Surrogate-model predictions

{"formula": "Pt2B (0001) grown on Ti3O (0001)", "xc": "ML-r2SCAN+rVV10", "work of separation [J/m2]": 6}
{"formula": "Pd16S7 (110) grown on NbRu (101)", "xc": "ML-r2SCAN+rVV10", "work of separation [J/m2]": 4}